According to ML-r2SCAN meta-GGA, CaLaCu3Se2S2 (I-4) has a refractive index n of 2.79.

According to ML-DD-r²SCANH with spin-orbit coupling, Rb3KAl4F16 (P-4) has a DD-r²SCANH direct–fundamental gap difference E_g,dir − E_g of 0.000 eV.